Estimates only: a machine-learned model predicted what each named method would give, and no value below is a calculation or measurement. Some random noise has been added.

For the lanthanum disilicide/SiGe (001) interface with an interstitial Cl atom (remark: an idealized interface), the interface segregation energy expected from ML-DFT-r2SCAN is about -3.3 eV.
System: the copper/silicon (110) interface with the As_Si substitutional defect (remark: an idealized interface); functional: ML-DFT-r2SCAN; segregation energy (negative when the best interface site is more stable than a site inside the semiconductor): -0.6 eV.
The ML-DFT-r2SCAN data give the interface segregation energy (lowest-energy interface site minus semiconductor bulk site) for Zr2Cu on silicon (001) with substitutional Mg on the Si site at the interface (remark: an idealized interface) as -3.5 eV.
Applied to the Na_i defect at the sodium (bcc)/silicon (110) interface (remark: an idealized interface), ML-DFT-r2SCAN gives the bulk-to-interface transfer energy (dopant energy at the best interface site minus that in the semiconductor) as about -1.5 eV.
In the case of interstitial Cu at an interface site in the palladium monogermanide/silicon (001) stack (remark: an idealized interface), the best-site segregation energy from ML-DFT-r2SCAN is about -1.6 eV.
At the ML-DFT-r2SCAN level, the segregation energy (minimum dopant energy over interface sites minus its energy within the semiconductor) for Te on a host lattice site sitting between the Sc3Si5 film and the silicon (001) surface (remark: an idealized interface) is -2.78 eV.
In the ML-DFT-r2SCAN description of B on a host lattice site at the plane of contact between nickel monoaluminide and silicon (110) (remark: an idealized interface), the segregation energy (dopant energy at the best interface site minus that inside the semiconductor) is about -0.7 eV.
